Output of a DFT surrogate for known or invented materials

[ML-r²SCAN] Ti3Sn/a-SiO2 (remark: a learned potential made the glass; this method failed a lab check): effective work function = 4.10 eV
[ML-r²SCAN] Co3Ba on amorphous Al2O3 (remark: a learned potential made the glass; this method failed a lab check): effective work function = 3.31 eV
[ML-r²SCAN] Bi3Pt/a-HfO2, with 4.5 O/nm² at the interface (remark: a learned potential made the glass; this method failed a lab check): effective work function = 5.04 eV
[ML-r²SCAN] LaMg on amorphous HfO2 (remark: a learned potential made the glass; this method failed a lab check): effective work function = 3.27 eV